Calculated results with some random noise added

{"formula": "Ga2O3", "sg": "C2/m", "case": "Cl_O-V_O pair [+3], β-phase", "xc": "approximate HSE06", "remark": "The guest and the vacancy have formal charges of one sign, so they may repel, and be kept together only by the definition", "rate-limiting migration barrier (along [0 1 0]) [eV]": 1.18}
{"formula": "YOF", "sg": "R-3m", "case": "La_i in the +3 charge state, rhombohedral", "xc": "approximate r2SCAN", "remark": "In r2SCAN the search met a form with two or more host atoms on other elements' sites, 3.7 eV under the path's top", "kinetic barrier to long-range diffusion (within the (0 0 1) plane) [eV]": 3.74}
{"formula": "ZnSe", "case": "diffusing Ge interstitials carrying total charge 0, zinc-blende", "xc": "approximate r2SCAN", "long-range migration barrier (in all three dimensions) [eV]": 0.37}
{"formula": "C", "sg": "Fd-3m", "case": "interstitial Cu diffusion, diamond-cubic, charge 0, unpaired electrons: 1", "xc": "approximate r2SCAN", "activation energy for migration (in all three dimensions) [eV]": 0.16}
{"formula": "MoS2", "sg": "P63/mmc", "case": "Hf migration by the interstitial mechanism, bulk 2H, charge 0", "xc": "approximate r2SCAN", "remark": "In r2SCAN a form with the displaced host atom further from the guest, or the host further rearranged, lies up to 0.3 eV below the lowest compact form; If the spin changes on the way, to 2 unpaired electrons, the barrier in r2SCAN could be as low as 1.14 eV", "migration barrier (within the (0 0 1) plane) [eV]": 1.34}
{"formula": "HfSiO4", "sg": "I41/amd", "case": "S hopping via vacancies, zircon-type, on O's site, paired with a vacancy of O, charge 0", "xc": "approximate HSE06", "remark": "At the highest saddle the closed shell isn't the lowest electronic state", "migration energy (in all three dimensions) [eV]": 4.52}
{"formula": "ZrO2", "case": "interstitially diffusing C [+4], monoclinic", "xc": "approximate r2SCAN", "diffusion barrier (along [0 0 1]) [eV]": 1.02}
{"formula": "GaAs", "sg": "F-43m", "case": "interstitial Cr diffusion, zinc-blende, charge +1, unpaired electrons: 5", "xc": "approximate r2SCAN", "migration barrier (in all three dimensions) [eV]": 0.47}
{"formula": "LaAlO3", "sg": "R-3c", "case": "interstitial H atom [+1], rhombohedral", "xc": "approximate r2SCAN", "migration energy (in all three dimensions) [eV]": 0.09}
{"formula": "BAs", "case": "B-site Sn with an adjacent B vacancy [-2], zinc-blende", "xc": "approximate r2SCAN", "remark": "The r2SCAN search in 216 sites also met a path whose top is at only about 3.6 eV", "migration energy (in all three dimensions) [eV]": 4.1}
{"formula": "SiC", "case": "0 state of diffusing Fe interstitials, 4H, unpaired electrons: 2", "xc": "approximate r2SCAN", "rate-limiting migration barrier (within the (0 0 1) plane) [eV]": 2.04}
{"formula": "bixbyite Sc2O3", "case": "Br on interstitial sites with charge +1", "xc": "approximate HSE06", "migration enthalpy (in all three dimensions) [eV]": 1.74}
{"formula": "ZnO", "sg": "P63mc", "case": "vacancy-mediated titanium diffusion, wurtzite, on Zn's site, paired with a vacancy of Zn, charge 0", "xc": "approximate HSE06", "migration barrier (within the (0 0 1) plane) [eV]": 1.85}
{"formula": "La2O3", "sg": "P-3m1", "case": "migration of interstitial Ru, hexagonal, charge +2", "xc": "approximate HSE06", "remark": "If the spin changes on the way, to 2 unpaired electrons, the barrier in r2SCAN could be as low as 2.71 eV; If the spin changes on the way, to 2 unpaired electrons, the barrier in HSE06 could be as low as 2.69 eV", "activation energy for migration (within the (0 0 1) plane) [eV]": 3.01}
{"formula": "zircon, ZrSiO4", "case": "N_O–V_O complex carrying total charge -1", "xc": "approximate r2SCAN", "remark": "At the highest saddle the closed shell isn't the lowest electronic state", "diffusion barrier (in all three dimensions) [eV]": 4.3}
{"formula": "Ti", "case": "Mg_Ti–V_Ti complex, hcp", "xc": "approximate r2SCAN", "diffusion barrier (within the (0 0 1) plane) [eV]": 0.67}